Estimates, from a fitted model

# ML-estimated highest optical mode frequency [cm-1]; ML-estimated Debye temperature Θ_D [K]
Li2.52Mn3Ni0.48O8 = 672 564
Ba0.6Yb1.4AgSi3 = 392 282
Er0.2Sm0.8TiSi (P4/nmm, no. 129) = 329 340
Ba4Sc2Mn3Te10 = 219 184
Nb2PbN = 544 258
PbBr4 = 225 102
Al0.004Zn0.5892Cr2.006Fe0.3928O4 = 692 568
GeC = 772 741
Ca2SnTiO6 = 766 590
Zr0.95Hf0.05As2 = 268 386
B4O = 1213 1298
Nd2Co2Mg = 260 216
Li2CoClO2 = 758 366
LaCoIrO6 = 721 358
CeMgSi = 336 312
Sr1.764H2.529I0.6Cl0.4 = 1039 273
KNa2InF6 = 552 330
Ag3PTe4 = 324 136
Ca3.3Tm0.7Bi3 = 198 190
Mo0.99W0.01Br2O2 = 951 184
GdAl2Br8 = 381 128
Tl2TcCl6 = 349 148
SmFO = 467 395
Nd2CaPbO6 = 606 373